Surrogate-model predictions

According to surrogate HSE, a B–Mg defect pair (B_W–Mg_W) in 2H-tungsten diselenide has a binding energy (positive if they attract) (B_W(-1) + Mg_W(-1) → B_W–Mg_W(-2)) of 0.47 eV. At the estimated HSE level, an Y–vacancy defect pair (Y_Ga–V_N) in alpha-gallium(III) nitride shows a binding energy (positive if they attract) (Fermi level at the conduction band's bottom) of 0.94 eV. At the ML-estimated HSE level, interstitial O paired with vanadium at an interstitial site in monoclinic hafnium dioxide [P21/c] shows a binding energy (positive if they attract) (Fermi level at mid-gap) of 1.86 eV. According to estimated HSE, an Y–N defect pair (Y_Zn–N_i) in IGZO [P2/m] (alloy with ordered site occupancy) has a binding energy (positive if they attract) (Y_Zn(+1) + N_i(+1) → Y_Zn–N_i(+2)) of -0.29 eV.